Estimated by a model fitted to DFT

estimated r2SCAN+rVV10 run on YRh2(111) on a MgPd(111) substrate finished: work of separation (WoS) = 2.74 J/m²
estimated r2SCAN+rVV10 run on Ti2AlC(0001) on an YbIn(100) substrate finished: work of separation (WoS) = 3.31 J/m²
estimated r2SCAN+rVV10 run on potassium(110)/carbon(001) (diamond structure) (remark: this method failed its lab check) finished: interfacial cleavage energy = 1 J/m²
estimated r2SCAN+rVV10 run on P63/mmc MoS2(0001) on Fm-3m Cs2SnCl6(111) finished: work of separation (WoS) = 0.25 J/m²